Machine-learning estimates, not calculations

| compound | method | remark | work of separation [J/m²] |
|---|---|---|---|
| R-3m RbPrSe2(10-11) on Fm-3m CsF(100) | estimated r²SCAN+rVV10 | - | 0.23 |
| ZrSi₂ (021) [Cmcm] on top of NbN (10-12) [P-6m2] | estimated r²SCAN+rVV10 | - | 3.25 |
| Nb₂C (011) [Pnma] on top of BaAg₅ (10-10) [P6/mmm] | estimated r²SCAN+rVV10 | - | 2.08 |
| CaAg (010) [Cmcm] on top of TiO₂ (100) [P4₂/mnm] | estimated r²SCAN+rVV10 | this method failed a lab check: work of separation | 1.59 |
| CoAl (110) [Pm-3m] on top of Ca₃Ti₂O₇ (100) [Cmc2₁] | estimated r²SCAN+rVV10 | this method failed a lab check: work of separation | 0.96 |
| Fm-3m VN(100) on P63/mmc Zr2InN(0001) | estimated r²SCAN+rVV10 | - | 3.76 |
| Ti₂AlC (0001) [P6₃/mmc] on top of BiOCl (001) [P4/nmm] | estimated r²SCAN+rVV10 | this method failed a lab check: work of separation | 2 |
| SiTe₂ (10-10) [P-3m1] on top of As₂Te₃ (001) [C2/m] | estimated r²SCAN+rVV10 | this method failed a lab check: work of separation | 0.21 |
| WN (10-10) [P-6m2] on top of YPd₃ (110) [Pm-3m] | estimated r²SCAN+rVV10 | - | 2.1 |
| PdSe₂ (001) [Pbca] on top of KTaO₃ (100) [Pm-3m] | estimated r²SCAN+rVV10 | - | 0.36 |
| Mo (111) [Im-3m] on top of NdHg (111) [Pm-3m] | estimated r²SCAN+rVV10 | - | 3.22 |
| Fd-3m MgIn2S4(100) on Fm-3m KH(100) | estimated r²SCAN+rVV10 | - | 0.38 |